Estimates, from a fitted model

For each compound: ML-estimated bulk modulus K [gigapascals]; ML-estimated volume per atom [Å³]; ML-estimated Debye characteristic temperature [K]; ML-estimated microhardness [GPa]; ML-estimated thermal conductivity [W/(m K)]
ZnSi0.75Sn0.25P2: 90, 19.93, 427, 10.1, 12.4
Mn0.04Ni0.96Pt7: 280, 14.64, 257, 1.37, 47.1
BaGeSn: 37, 31.2, 223, 2.41, 3.06
W3Y3N: 130, 19.85, 269, 6.4, 3.94
Mn2O: 120, 11.64, 441, 7.1, 9.9
Y1.5Hf3.5In4Rh2: 110, 21.1, 245, 5.2, 12.1
Mn2.43Fe0.47Ca0.12Tl0.0396Al1.9404Si3O12: 180, 9.91, 715, 13.7, 4.15
S2MoO7: 17, 14.85, 253, 2.65, 2.59
Li2TeBr6: 17, 28.5, 156, 0.81, 0.55
NiCoV: 200, 11.53, 477, 3.11, 29.6
SrTiSiO5: 120, 12.17, 547, 6.8, 2.69
Sn3Se10Pb2: 36, 26.4, 169, 1.12, 1.39
Te0.86Se0.14: 20, 32.6, 152, 0.84, 1.31
Ba2Ni: 13, 41.9, 109, 0.94, 3.70
Gd4SiI6: 25, 35.6, 151, 1.62, 0.67
EuSb3Cr: 53, 25.8, 193, 2.38, 3.59
V0.37Zr0.63: 100, 19.73, 202, 3.20, 10.7
Be3Fe1.97Cr0.03Ir6O18: 240, 10.15, 438, 13.7, 9.9
BiO: 72, 17.99, 191, 2.12, 17.1
Bi2Hf3S5.88O0.12: 61, 23.6, 187, 2.57, 1.82
Ir2FeSc2S8: 90, 18.99, 318, 4.56, 3.55
HN4Rb5Zr2: 35, 22.2, 206, 2.48, 1.40
CrH2 (chromium dihydride): 100, 6.82, 637, 5.8, 20.6
CaI: 24, 35.1, 175, 0.77, 11.8
F-43m CuCdLu4: 63, 24.7, 194, 3.18, 13.9
Sr2Y(CuO2)4: 120, 12.61, 388, 6.0, 3.98
Y0.5Sr0.5H1.92: 59, 13.32, 427, 3.51, 27.2
NbO0.89Cl0.5N0.5: 79, 14.87, 340, 8.8, 4.90
Ga3Os2: 210, 14.34, 353, 6.5, 17.4
MgRuCe3Sm: 50, 27.9, 159, 1.97, 0.77
Pr0.95La0.05O2: 180, 13.70, 423, 9.3, 4.10
P63/mmc Ti3Si0.3Ge0.7C2: 180, 12.18, 731, 3.10, 33.0